Surrogate-model predictions

Compound & Space group & System & Method & Remark & Result \\
\hline
zinc-blende InP & - & C_P-In_i complex & ML-HSE06 & shallow levels aren't counted & thermodynamic charge transition level (+2/0) from the valence band 0.84 eV \\
α-Al2O3 & R-3c & Hf on Al's site next to W on Al's site & surrogate HSE06 & shallow levels aren't counted & transition level above valence band (+2/+1) 4.55 eV \\
α-quartz SiO2 & P3221 & one C atom in an interstitial position and S on the O sublattice side by side & estimated HSE06 & shallow levels aren't counted & thermodynamic 0/-1 level above the valence band 5.71 eV \\
β-Si3N4 & - & Be on Si's site next to a vacancy of N & ML-estimated HSE06 & shallow levels aren't counted & transition level above valence band (-2/-3) 5.07 eV \\
HfO2 & Pca21 & Ni interstitial with an empty Hf lattice site as its nearest neighbour & ML-predicted HSE06 & shallow levels aren't counted & transition level above valence band (-2/-3) 3.49 eV \\
HfZrO4 & Pc & Ge_Zr-W_Zr complex, an ordered alloy & estimated HSE06 & shallow levels aren't counted & transition level above valence band (0/-2) 4.18 eV \\
wurtzite GaN & - & vacant N site next to substitutional W on the Ga site & ML-estimated HSE06 & shallow levels aren't counted & transition level for +1/0 relative to the VBM 2.32 eV \\
monoclinic ZrO2 & P21/c & Be on Zr's site next to La on Zr's site & surrogate HSE06 & shallow levels aren't counted & +1/0 level, VBM-referenced 0.69 eV \\
4H-SiC & - & nearest-neighbor pair of a F atom occupying a Si site and Au in place of one Si atom & ML-HSE06 & shallow levels aren't counted & +2/+1 thermodynamic level (from VBM) 0.56 eV \\
rhombohedral LaAlO3 & - & W occupying one Al site and the F-on-O substitution side by side & ML-predicted HSE06 & shallow levels aren't counted & +3/+2 thermodynamic level (from VBM) 3.22 eV \\
zinc-blende GaSb & - & substitutional As on the Ga site immediately neighbouring Sr occupying one Ga site & ML-estimated HSE06 & shallow levels aren't counted & ε(+1/0) above the valence band maximum 0.49 eV \\
rock-salt MgO & - & Fe at an interstitial site and a single B atom replacing Mg on neighbouring sites & ML-estimated HSE06 & shallow levels aren't counted & transition level above valence band (0/-1) 5.73 eV \\